Properties predicted by machine learning for real and hypothetical materials:

a-Si0.64Al0.21Ca0.15O0.552N0.795 / ML-r²SCAN+rVV10 (remark: a learned potential made the glass) / E: 159 GPa
FeSc2NpO8 (2 0 1) surface (Cmmm) / ML-r²SCAN+U+rVV10 / ionization energy: 6.80 eV